Machine-learning estimates, not calculations

* film of cubic Ca (111) on orthorhombic YSi (111): surrogate r2SCAN+rVV10 ideal work of separation (W_sep) 1.45 J/m²
* P4/mmm CuAu(110) on P63/mmc YSF(10-10): surrogate r2SCAN+rVV10 (remark: this method failed a lab check: work of separation) ideal work of separation (W_sep) 0.68 J/m²
* film of orthorhombic Sc2Se3 (001) on cubic C (111): surrogate r2SCAN+rVV10 ideal work of separation (W_sep) 1.73 J/m²
* Pnnm Pd2B(101) on F-43m BP(110): surrogate r2SCAN+rVV10 (remark: this method failed a lab check: work of separation) ideal work of separation (W_sep) 1.83 J/m²
* Pmmn Cu3Al(100) on I41/amd ScVO4(101): surrogate r2SCAN+rVV10 (remark: this method failed a lab check: work of separation) ideal work of separation (W_sep) 0.81 J/m²
* film of cubic TiPtSn (100) on rhombohedral KPrS2 (10-14): surrogate r2SCAN+rVV10 ideal work of separation (W_sep) 1.08 J/m²
* film of pyrochlore Bi2Ir2O7 (100) on tetragonal NbP (001): surrogate r2SCAN+rVV10 ideal work of separation (W_sep) 3.8 J/m²
* film of cubic Mo3Si (100) on fluorite-type PtIn2 (110): surrogate r2SCAN+rVV10 ideal work of separation (W_sep) 2.83 J/m²